Calculated results with some random noise added

approximate r2SCAN gives Cu(i)(+2) in HfO2 in Pca21 (polar orthorhombic, unpaired electrons: 1) a migration barrier (along [0 0 1]) of 2.09 eV.
approximate HSE06 gives Sn on the Ga sublattice with Sn occupying one Ga site as its nearest neighbour in wurtzite GaN (remark: at or just beyond a band edge in HSE06) a +1/0 thermodynamic level (from VBM) of 3.5 eV.